Estimated by a model fitted to DFT

At the ML-estimated r2SCAN+rVV10 level, a cubic LaPb₃(100)/tetragonal NbGa₃(001) junction shows a work of separation W_sep of 1.84 J/m².

At the ML-estimated r2SCAN+rVV10 level, a cubic LiZnN(110)/orthorhombic LaScO₃(001) junction shows a work of separation W_sep of 2.19 J/m².

According to ML-estimated r2SCAN+rVV10, an orthorhombic ZrSi(001)/orthorhombic MoP₂(010) junction has a work of separation W_sep of 2.17 J/m².

At the ML-estimated r2SCAN+rVV10 level, a triclinic HfZrO₄(110) [baddeleyite (110)]/tetragonal BaHI(001) junction shows a work of separation W_sep of 0.32 J/m².

At the ML-estimated r2SCAN+rVV10 level, a cubic CsAu(110)/TiO₂(101) (I4₁/amd) junction shows a work of separation W_sep of 0.49 J/m².

At the ML-estimated r2SCAN+rVV10 level, Pbam Ru5Si3(010) on P4/mmm CoPt(101) shows a work of separation W_sep of 3.78 J/m².

According to ML-estimated r2SCAN+rVV10, a monoclinic Ni₃Sn₄(001)/cubic RhSi(100) junction has a work of separation W_sep of 2.19 J/m².

At the ML-estimated r2SCAN+rVV10 level, a cubic LaZn(100)/tetragonal BiOF(001) junction (remark: this method failed a lab check: work of separation) shows a work of separation W_sep of 1.25 J/m².

According to ML-estimated r2SCAN+rVV10, a cubic Pd(111)/rhombohedral KSmS₂(0001) junction (remark: this method failed a lab check: work of separation) has a work of separation W_sep of 0.46 J/m².

According to ML-estimated r2SCAN+rVV10, a hexagonal NbAu₂(101̄0)/tetragonal IrO₂(100) junction has a work of separation W_sep of 5.56 J/m².

According to ML-estimated r2SCAN+rVV10, Ni(001) on SnO2(100) (rutile structure) (remark: this method failed a lab check: a work of adhesion's change between two substrates) has a work of separation W_sep of 2.16 J/m².

At the ML-estimated r2SCAN+rVV10 level, a cubic Ag(110)/tetragonal MnGa(001) junction shows a work of separation W_sep of 2.7 J/m².

At the ML-estimated r2SCAN+rVV10 level, a cubic NbC(100)/tetragonal ZnP₂(001) junction (remark: this method failed a lab check: work of separation) shows a work of separation W_sep of 0.89 J/m².

At the ML-estimated r2SCAN+rVV10 level, Pnma TiB(101) on R-3m LaCuO2(01-12) (remark: this method failed a lab check: work of separation) shows a work of separation W_sep of 2.4 J/m².

At the ML-estimated r2SCAN+rVV10 level, a tetragonal TaAs(001)/monoclinic Pt₅Se₄(001) junction shows a work of separation W_sep of 3.08 J/m².

At the ML-estimated r2SCAN+rVV10 level, a TaN(101̄1) (P6̄2m)/orthorhombic Sr₃P₄(010) junction (remark: this method failed a lab check: work of separation) shows a work of separation W_sep of 1.73 J/m².

At the ML-estimated r2SCAN+rVV10 level, a cubic ZnAl₂O₄(110)/cubic NbFeSb(110) junction shows a work of separation W_sep of 2.06 J/m².

At the ML-estimated r2SCAN+rVV10 level, P63/mmc NiAs(10-11) on Pmmn CuTe(001) shows a work of separation W_sep of 0.92 J/m².

At the ML-estimated r2SCAN+rVV10 level, an orthorhombic Sr₂Nb₂O₇(010)/orthorhombic SrBi₂Ta₂O₉(100) junction shows a work of separation W_sep of 0.82 J/m².

At the ML-estimated r2SCAN+rVV10 level, a cubic CoSi₂(111)/cubic Ag(100) junction shows a work of separation W_sep of 2.22 J/m².

According to ML-estimated r2SCAN+rVV10, an orthorhombic TiSi(001)/hexagonal Li₃N(101̄0) junction (remark: this method failed a lab check: work of separation) has a work of separation W_sep of 1.83 J/m².

According to ML-estimated r2SCAN+rVV10, a film of Ni(111) on Ga-terminated Ti₂GaC(0001) (remark: this method has passed no lab check, and failed one on pairs that react) has a work of separation W_sep of 4.27 J/m².

At the ML-estimated r2SCAN+rVV10 level, an orthorhombic LaBO₃(011)/trigonal MgBe₂N₂(0001) junction shows a work of separation W_sep of 0.71 J/m².

According to ML-estimated r2SCAN+rVV10, a rhombohedral NaHoS₂(101̄4)/orthorhombic SrBi₂Ta₂O₉(100) junction has a work of separation W_sep of 1.08 J/m².